Neural-network predictions for possibly hypothetical materials (not first-principles results):

Q: What does ML-r2SCAN give for La4GaSi3 (space group Pmm2)?
A: The estimated E_gap is 0.0 eV.

Q: What does ML-r2SCAN give for NiAuZn2 (space group P4/mmm)?
A: The estimated E_gap is 0.0 eV.